Neural-network predictions (not first-principles results)

F-43m ZnTe(110) on Cmce Bi2TeO6(010) by ML-r2SCAN+rVV10 with HSE06 band edges → valence band discontinuity ΔEv (positive if higher in ZnTe) 2.19 eV
Ba2PdF6(100) with an Ag2BaS2(10-11) overlayer by ML-r2SCAN+rVV10 with HSE06 band edges → valence band discontinuity ΔEv (positive if higher in Ag2BaS2) 2.32 eV
yttrium nitride (100) with a potassium telluride (110) overlayer by ML-r2SCAN+rVV10 with HSE06 band edges → valence band discontinuity ΔEv (positive if higher in K2Te) -0.93 eV
trigonal praseodymium(III) oxide (0001) with a lithium sulfide (111) overlayer by ML-r2SCAN+rVV10 with HSE06 band edges (remark: 4f levels left out) → valence band discontinuity ΔEv (positive if higher in Li2S) 0.86 eV
NaMgAs(001) with a titanium trisulfide (001) overlayer by ML-r2SCAN+rVV10 with HSE06 band edges → valence band discontinuity ΔEv (positive if higher in TiS3) -0.70 eV
hexagonal molybdenum disulfide (0001) with an aluminum arsenate (01-12) overlayer by ML-r2SCAN+rVV10 with HSE06 band edges → valence band discontinuity ΔEv (positive if higher in AlAsO4) -3.82 eV
indium arsenide (110) with a SnF3(110) overlayer by ML-r2SCAN+rVV10 with HSE06 band edges → valence band discontinuity ΔEv (positive if higher in SnF3) -2.38 eV
rubidium chloride (100) with a titanium dioxide (101) [I41/amd] overlayer by ML-r2SCAN+rVV10 with HSE06 band edges → valence band discontinuity ΔEv (positive if higher in TiO2) -0.52 eV
aluminum fluoride (10-14) with a Ba3As14(010) overlayer by ML-r2SCAN+rVV10 with HSE06 band edges → valence band discontinuity ΔEv (positive if higher in Ba3As14) 6.53 eV
barium orthotitanate (001) with a lithium bromide (100) overlayer, coincidence cell 2 by ML-r2SCAN+rVV10 with HSE06 band edges → valence band discontinuity ΔEv (positive if higher in LiBr) -0.23 eV
F-43m InP(110) on R3m GeTe(11-20) by ML-r2SCAN+rVV10 with HSE06 band edges → valence band discontinuity ΔEv (positive if higher in InP) -0.96 eV
magnesium tetraboride (101) with a barium oxide (100) overlayer by ML-r2SCAN+rVV10 with HSE06 band edges → valence band discontinuity ΔEv (positive if higher in BaO) -3.08 eV
KErS2(0001) with a cobalt aluminate (100) overlayer by ML-r2SCAN+rVV10 with HSE06 band edges (remark: 4f levels left out) → valence band discontinuity ΔEv (positive if higher in CoAl2O4) -2.41 eV
tellurium trioxide (12-32) with a holmium nitride (100) overlayer by ML-r2SCAN+rVV10 with HSE06 band edges (remark: 4f levels left out) → valence band discontinuity ΔEv (positive if higher in HoN) 2.84 eV
BaAu2O4(112) with a gadolinium aluminate (001) overlayer by ML-r2SCAN+rVV10 with HSE06 band edges (remark: 4f levels left out) → valence band discontinuity ΔEv (positive if higher in GdAlO3) -0.72 eV
lead iodide (0001) [4H polytype] with a hexagonal silicon nitride (11-20) overlayer, coincidence cell 2 by ML-r2SCAN+rVV10 with HSE06 band edges → valence band discontinuity ΔEv (positive if higher in Si3N4) -0.64 eV